At the ML-DFT-r2SCAN level, amorphous Si$_{0.93}$Ta$_{0.07}$O$_{1.31}$N$_{0.48}$ (remark: a learned potential made the glass) shows a formation energy of -2.30 eV per atom.